ML estimates for real and hypothetical materials

According to ML-DFT-r2SCAN, Yb₂Ag₃AuGa₄ (P-4m2) has an intraband plasma frequency of 5.14 eV.
At the ML-DFT-r2SCAN level, amorphous Si48Al43Ca9 oxide (remark: a learned potential made the glass) shows a static relative permittivity of 6.12.